Every entry in this file is a machine-learned estimate of what the listed functional would return, not a calculated or measured result. Some random noise has been added.

Modelling Si on P's site next to interstitial Ti in zinc-blende GaP (F-43m) with surrogate HSE06 hybrid DFT, one finds that the binding energy of the complex (neutral pair from neutral constituents, energy cost of separating the pair) is about 2.6 eV.
Density functional theory with surrogate HSE06 hybrid DFT puts the pair binding energy (positive if bound) for neutral pair from neutral constituents for the Hf vacancy paired with Cr replacing Hf (VHf–CrHf) in o-HfO₂ (Pca2₁) at 2.36 eV.
Property: binding energy E_b (isolated defects minus complex) for neutral defects; system: the chlorine-nickel pair (Cl(i)–Ni(i)) in C-type Sc2O3; surrogate HSE06 hybrid DFT value: 3.9 eV.
For Br on As's site next to interstitial Li in zinc-blende AlAs (F-43m), the surrogate HSE06 hybrid DFT pair binding energy (energy released on pairing) for neutral pair from neutral constituents is 0.38 eV.
This section concerns a F<sub>C</sub>-Mn<sub>Si</sub> pair in 4H-silicon carbide (P6<sub>3</sub>mc), whose binding energy (positive if they attract) (between neutral defects) in surrogate HSE06 hybrid DFT is 2.4 eV.
